Estimates for ideal, clean interfaces

{"compound": "Fm-3m Rh2P(111) on Cmcm TiSi2(001)", "method": "ML-predicted r2SCAN+rVV10", "work of separation [J m⁻²]": 3.17}